Machine-learning estimates, not calculations

At the estimated HSE06 level, a copper–carbon defect pair (Cuᵢ–C_Hf) in baddeleyite-type hafnium dioxide shows an association energy (positive = bound) for Fermi level at the host's own trapped hole's level of 0.49 eV.